Approximate values: calculated results with some random noise added.

Note on B for Si in plane 3 (site 2, with 4 Si as neighbours) at a contact of amorphous Ti0.50Si0.50 on Si, sample 10: segregation energy relative to the bulk with approximate r2SCAN (VASP, relaxed) is -0.2 eV.
Estimated segregation energy relative to the bulk for the As impurity occupying Si site 4 in layer 1 of an amorphous Ti0.50Si0.50 contact to Si (3 Ti and 3 Si neighbors, wide sample 1) (approximate HSE06+SOC): about -0.44 eV.
In this work, the segregation energy relative to the bulk for selenium incorporated interstitially in an amorphous Ti0.50(Si,Ge)0.50 film contacting Si0.5Ge0.5 (site 3 of sample 17, with 3 titanium, 2 germanium and 2 silicon neighbors) at the approximate HSE06+SOC level is about -2.4 eV.
The predicted segregation energy relative to the bulk for Se for Si in the film (site 8, with 5 Ti and 3 Si as neighbours) at a contact of amorphous Ti0.50Si0.50 on Si, wide sample 9, using approximate r2SCAN (VASP, relaxed, k points: 3), is about -1.7 eV.
For sulfur in place of silicon on the film side of the interface between amorphous Ti0.50(Si,Ge)0.50 and the underlying Si0.5Ge0.5 (site 1, surrounded by 4 Ti and 3 Si, sample 4), the approximate r2SCAN (VASP, relaxed) segregation energy relative to the bulk is -2.48 eV.
